Predictions of a model fitted to DFT for known or invented materials:

ML-r²SCAN+rVV10 gives Ba1 Hf1 Se3 (C2/c) a predicted rate of change of the minimum vertical gap with the natural logarithm of volume of 4.37 eV.
ML-r²SCAN+rVV10 predicts that Cl8 Cs1 H2 Pa1 (P$\bar{1}$) has a predicted rate of change of the minimum vertical gap with the natural logarithm of volume of 0.43 eV.
ML-r²SCAN+rVV10 predicts that N1 Tb3 Te3 (P2$_1$/c) (remark: 4f levels left out) has a predicted rate of change of the minimum vertical gap with the natural logarithm of volume of 2.81 eV.
ML-r²SCAN+rVV10 gives Cd1 Ga2 N4 Si1 (Pmn2$_1$) a predicted rate of change of the minimum vertical gap with the natural logarithm of volume of -6.89 eV.